Surrogate-model predictions

Y2O3 in Ia-3, S migration by the vacancy mechanism, bixbyite, on O's site, paired with a vacancy of O, charge +2
functional: estimated r2SCAN
migration barrier: 1.73 eV

cubic gallium antimonide (GaSb) in F-43m, diffusion of interstitial manganese, zinc-blende, net charge 0
functional: surrogate r2SCAN
migration barrier: 0.39 eV

cubic silicon carbide (SiC) in F-43m, oxygen–vacancy pair moving on the carbon sublattice, 3C, net charge 0
functional: ML-HSE06
migration barrier: 4.2 eV

cubic zinc telluride (ZnTe) in F-43m, diffusion of interstitial silicon, zinc-blende, net charge +4
functional: surrogate r2SCAN
migration barrier: 1.38 eV

hexagonal aluminum nitride (AlN) in P6_3mc, diffusion of interstitial argon, wurtzite, net charge 0
functional: estimated HSE06
migration barrier: 1.07 eV

HfO2 in P21/c, P migration by the vacancy mechanism, monoclinic, on O's site, paired with a vacancy of O, charge -1
functional: estimated r2SCAN
migration barrier: 3.1 eV

La2O3 in P-3m1, Co migration by the interstitial mechanism, hexagonal, charge +3
functional: ML-predicted r2SCAN
migration barrier: 1.43 eV

cubic copper (Cu) in Fm-3m, phosphorus–vacancy pair moving on the copper sublattice, fcc
functional: surrogate r2SCAN
migration barrier: 0.87 eV

cubic zinc sulfide (ZnS) in F-43m, diffusion of interstitial vanadium, zinc-blende, singly positive
functional: ML-estimated r2SCAN
migration barrier: 1 eV

cubic zinc selenide (ZnSe) in F-43m, sulfur–vacancy pair moving on the selenium sublattice, zinc-blende, net charge 0
functional: estimated HSE06
migration barrier: 2.28 eV

hexagonal zinc oxide (ZnO) in P6_3mc, diffusion of interstitial silicon, wurtzite, net charge 0
functional: ML-predicted HSE06
migration barrier: 0.98 eV

cubic calcium fluoride (CaF2) in Fm-3m, molybdenum–vacancy pair moving on the calcium sublattice, fluorite-type, singly negative
functional: ML-predicted r2SCAN
migration barrier: 2.62 eV